{"compound": "BiRuSe", "space_group": "P21/c", "method": "ML-DFT-r2SCAN", "remark": "without LO-TO splitting", "highest-frequency Γ mode without LO–TO splitting [1/cm]": 268}
{"compound": "two-layer Fe2GeI2", "method": "ML-r²SCAN+rVV10", "remark": "this method failed a lab check", "separation work [J/m²]": 0.287}
{"compound": "amorphous Ta38Si35Al20Ti7 oxide", "method": "an ML model of a learned potential", "density ρ [g/cc]": 4.24}
{"compound": "O6SrZn4", "space_group": "Cmcm", "system": "(061)-oriented surface", "method": "ML-RPBE", "*CO adsorption energy ΔE from RPBE [eV]": -0.75}
{"compound": "BaNd2Te5Zn", "space_group": "I-4", "method": "ML-DFT-r2SCAN", "high-frequency relative permittivity": 9.6}
{"compound": "ZnS(110) with a HfN overlayer", "method": "ML-DFT-r2SCAN", "interface energy [J/m²]": 0.77}
{"compound": "Ba6Ca3Cu3P10Zn3", "space_group": "Cc", "system": "neutral vacant Cu site, Cu-rich chemical potentials", "method": "ML-DFT-r2SCAN", "formation enthalpy [eV]": 0.95}
{"compound": "NaDyW2O8", "space_group": "I-4", "method": "ML-DFT-r2SCAN", "high-frequency relative permittivity": 3.81}